Estimates from a network trained on simulations for real and hypothetical materials (not first-principles results).

We ran ML-r2SCAN+rVV10 on Sn(100) on B-ended ScB2(11−21) (aluminium diboride structure) and found that its equilibrium interface separation deq is 1.93 Å.
We ran ML-r2SCAN+rVV10 on Ga(010) bonded to TaB(111) and found that its equilibrium interface separation deq is 1.70 Å.
We ran ML-r2SCAN+rVV10 on Sb(0001) bonded to CaWO4(001) and found that its equilibrium interface separation deq is 2.83 Å.
We ran ML-r2SCAN+rVV10 on Zn(0001) on Al2O3(11−20) (corundum structure) and found that its equilibrium interface separation deq is 2.30 Å.